Estimated by a model fitted to DFT

Q: What does estimated r²SCAN+rVV10 give for the Pm-3m strontium titanate (110)/P21/m zirconium triselenide (001) interface?
A: The interfacial work of separation is 0.37 J/m².

Q: What does estimated r²SCAN+rVV10 give for thallium(0001) on TiO2-terminated strontium titanate (001) (remark: this method failed a lab check: a work of adhesion's change between two substrates)?
A: The interfacial work of separation is 0.65 J/m².

Q: What does estimated r²SCAN+rVV10 give for the P3m1 CuScS2(11-20)/Fm-3m lithium fluoride (100) interface?
A: The interfacial work of separation is 0.54 J/m².

Task: estimate the estimated r²SCAN+rVV10 result for Pa-3 ZnSe2(100) on F-43m ScPdSb(100).
Answer: interfacial work of separation 1.35 J/m²

Q: What does estimated r²SCAN+rVV10 give for the P4/mmm FeNi(001)/Pm-3m BaNbO3(110) interface?
A: The interfacial work of separation is 2.03 J/m².

Task: estimate the estimated r²SCAN+rVV10 result for the Pm-3m SrTl(110)/Pm-3m NbRh3(110) interface.
Answer: interfacial work of separation 3.06 J/m²

Q: What does estimated r²SCAN+rVV10 give for the Im-3m potassium(110)/Pmmn Cu3Sn(021) interface?
A: The interfacial work of separation is 1.11 J/m².

Q: What does estimated r²SCAN+rVV10 give for Ga(010) on MoO2(100) (tugarinovite structure) (remark: this method has passed no lab check, and failed one on pairs that react)?
A: The interfacial work of separation is 1.37 J/m².

Q: What does estimated r²SCAN+rVV10 give for P63/mmc MoSe2(0001) on R-3m RbPrSe2(0001)?
A: The interfacial work of separation is 0.3 J/m².

Q: What does estimated r²SCAN+rVV10 give for the I4/mmm protactinium(101)/I41/a calcium tungstate (001) interface (remark: this method failed a lab check: work of separation)?
A: The interfacial work of separation is 2.99 J/m².

Q: What does estimated r²SCAN+rVV10 give for the Pm-3m ruthenium aluminide (111)/I4/m Ti5Te4(110) interface?
A: The interfacial work of separation is 2.91 J/m².

Q: What does estimated r²SCAN+rVV10 give for the I4/mcm Nb5Ge3(211)/Cmcm CaAg(010) interface?
A: The interfacial work of separation is 1.84 J/m².

Q: What does estimated r²SCAN+rVV10 give for P-6m2 TaN(11-20) on Fm-3m Xe(111) (remark: this method failed a lab check: work of separation)?
A: The interfacial work of separation is 0.15 J/m².

Task: estimate the estimated r²SCAN+rVV10 result for Fm-3m Co2MnAl(111) on Pnma ZrGe(001).
Answer: interfacial work of separation 3.95 J/m²

Task: estimate the estimated r²SCAN+rVV10 result for the Fm-3m holmium monotelluride (100)/Cmc21 Gd3GaO6(110) interface (remark: this method failed a lab check: work of separation).
Answer: interfacial work of separation 0.93 J/m²

Task: estimate the estimated r²SCAN+rVV10 result for the I4/mmm indium(001)/Pm-3m LaPb3(100) interface.
Answer: interfacial work of separation 1.3 J/m²

Q: What does estimated r²SCAN+rVV10 give for Pt3Sn(111) on Ti-ended Ti2SnC(0001) (211 MAX structure) (remark: this method has passed no lab check, and failed one on pairs that react)?
A: The interfacial work of separation is 4.87 J/m².

Task: estimate the estimated r²SCAN+rVV10 result for the Pnma trinickel boride (010)/C2/c Cu6Sn5(110) interface.
Answer: interfacial work of separation 3.71 J/m²

Task: estimate the estimated r²SCAN+rVV10 result for the Fm-3m nickel disilicide (110)/Pnma antimony trisulfide (101) interface (remark: this method failed a lab check: work of separation).
Answer: interfacial work of separation 0.53 J/m²

Q: What does estimated r²SCAN+rVV10 give for P4/mmm CuAu(001) on Im-3m Nb(100)?
A: The interfacial work of separation is 4.02 J/m².

Q: What does estimated r²SCAN+rVV10 give for the Cmcm hafnium pentatelluride (010)/I4/mmm VNi3(001) interface?
A: The interfacial work of separation is 1.73 J/m².

Q: What does estimated r²SCAN+rVV10 give for the I4/mcm KInTe2(211)/P63/mmc barium nickelate (10-10) interface?
A: The interfacial work of separation is 0.48 J/m².

Task: estimate the estimated r²SCAN+rVV10 result for P4/mmm CoPt(101) on P63/mcm Hf5Si3(0001).
Answer: interfacial work of separation 3.94 J/m²

Q: What does estimated r²SCAN+rVV10 give for the Im-3m sodium(111)/F-43m aluminum arsenide (110) interface (remark: this method failed a lab check: work of separation)?
A: The interfacial work of separation is 0.86 J/m².

Q: What does estimated r²SCAN+rVV10 give for the Im-3m molybdenum(100)/Pnma strontium stannate (001) interface (remark: this method failed a lab check: work of separation)?
A: The interfacial work of separation is 3.22 J/m².

Q: What does estimated r²SCAN+rVV10 give for Pm-3m LaMg(100) on Cmcm TiSi2(001)?
A: The interfacial work of separation is 2.3 J/m².

Q: What does estimated r²SCAN+rVV10 give for the R-3m nickel chloride (0001)/C2/c lanthanum niobate (110) interface?
A: The interfacial work of separation is 0.36 J/m².

Q: What does estimated r²SCAN+rVV10 give for Pm-3m TmTl(110) on Pna21 CdP2(110) (remark: this method failed a lab check: work of separation)?
A: The interfacial work of separation is 1.55 J/m².

Task: estimate the estimated r²SCAN+rVV10 result for the P-3m1 tantalum hemicarbide (0001)/P6/mmm magnesium diboride (10-10) interface.
Answer: interfacial work of separation 5.72 J/m²

Task: estimate the estimated r²SCAN+rVV10 result for the Fm-3m thorium monoselenide (100)/P21/c lanthanum vanadate (010) interface (remark: this method failed a lab check: work of separation).
Answer: interfacial work of separation 1.04 J/m²

Task: estimate the estimated r²SCAN+rVV10 result for Pa-3 PtAs2(100) on Pm-3m CsCl(110).
Answer: interfacial work of separation 0.28 J/m²

Task: estimate the estimated r²SCAN+rVV10 result for P63/mmc NiSb(10-11) on P42/mnm CoGa3(001).
Answer: interfacial work of separation 2.64 J/m²